# Properties predicted by machine learning for known or invented materials

When CaCo7Si3 [I4/mmm] is calculated with ML-r2SCAN meta-GGA, the ρ(300 K) is 32 μΩ·cm. We ran ML-PBEsol with spin–orbit coupling on CaPd3In3 [Pmmn] and found that its ρ(300 K) is 19 μΩ·cm. We ran ML-r2SCAN meta-GGA on CaHf4Cu [P-62m] and found that its ρ(300 K) is 80 μΩ·cm. We ran ML-PBEsol with spin–orbit coupling on LaSn5 [Cmcm] and found that its ρ(300 K) is 40 μΩ·cm. We ran ML-r2SCAN meta-GGA on V3FeCSe3 [Pmmm] and found that its ρ(300 K) is 93 μΩ·cm. We ran ML-r2SCAN meta-GGA on ScRuB2 [Pnma] and found that its ρ(300 K) is 146 μΩ·cm. We ran ML-DFT (PBEsol) on Sc6RhAs4 [I4/mmm] and found that its ρ(300 K) is 51 μΩ·cm. We ran ML-DFT (PBEsol) on Y26Zn16Cu3Ni4 [Pbam] and found that its ρ(300 K) is 141 μΩ·cm. We ran ML-DFT (PBEsol) on HfMnSn [P-62m] and found that its ρ(300 K) is 111 μΩ·cm. When Eu3Co2Ni6P13 [Fddd] is calculated with ML-r2SCAN meta-GGA, the ρ(300 K) is 66 μΩ·cm. When ZrTi7Co8As14N2 [I-4] is calculated with ML-r2SCAN meta-GGA, the ρ(300 K) is 110 μΩ·cm. When YAgBS [P4/nmm] is calculated with ML-r2SCAN meta-GGA, the ρ(300 K) is 31 μΩ·cm. When Y3BiC [Pm-3m] is calculated with ML-PBEsol with spin–orbit coupling, the ρ(300 K) is 42 μΩ·cm. When Hf7Ti2C4N5 [C222] is calculated with ML-r2SCAN meta-GGA, the ρ(300 K) is 19 μΩ·cm. When NiCrAl2 [P4/mmm] is calculated with ML-DFT (PBEsol), the ρ(300 K) is 18 μΩ·cm. When Li4Mg6Zn3SiNi8Pd2 [P31m] is calculated with ML-r2SCAN meta-GGA, the ρ(300 K) is 11 μΩ·cm. We ran ML-r2SCAN meta-GGA on La3Nd6Y12ZnGe2 [Pmmm] and found that its ρ(300 K) is 185 μΩ·cm. When SrIn4Sn [P6/mmm] is calculated with ML-r2SCAN meta-GGA, the ρ(300 K) is 34 μΩ·cm. When MgRuP [P4/nmm] is calculated with ML-PBEsol with spin–orbit coupling, the ρ(300 K) is 36 μΩ·cm. When GeRu3 [Pnma] is calculated with ML-r2SCAN meta-GGA, the ρ(300 K) is 62 μΩ·cm. When Tb4HgS2 [R-3m] is calculated with ML-r2SCAN meta-GGA, the ρ(300 K) is 73 μΩ·cm. We ran ML-PBEsol with spin–orbit coupling on AgFe2 [Fd-3m] and found that its ρ(300 K) is 9 μΩ·cm. When AuHg2Sn [Cmce] is calculated with ML-r2SCAN meta-GGA, the ρ(300 K) is 32 μΩ·cm. We ran ML-r2SCAN meta-GGA on Sc3GeO2 [Immm] and found that its ρ(300 K) is 27 μΩ·cm. When CaBaAs2 [P4/mmm] is calculated with ML-r2SCAN meta-GGA, the ρ(300 K) is 46 μΩ·cm. We ran ML-DFT (PBEsol) on Co8Bi [I4/mmm] and found that its ρ(300 K) is 12 μΩ·cm. When Fe2Si6Ru5Rh7 [Cmme] is calculated with ML-r2SCAN meta-GGA, the ρ(300 K) is 44 μΩ·cm. We ran ML-PBEsol with spin–orbit coupling on ScCd3 [Pm-3m] and found that its ρ(300 K) is 15 μΩ·cm. We ran ML-r2SCAN meta-GGA on BaRh2Sb2 [C2/c] and found that its ρ(300 K) is 74 μΩ·cm. We ran ML-r2SCAN meta-GGA on YAgSn [P63mc] and found that its ρ(300 K) is 31 μΩ·cm. When K2Cu2SeS3 [P-3m1] is calculated with ML-DFT (PBEsol), the ρ(300 K) is 45 μΩ·cm. When Sc2PdGa8 [P4/mmm] is calculated with ML-r2SCAN meta-GGA, the ρ(300 K) is 21 μΩ·cm.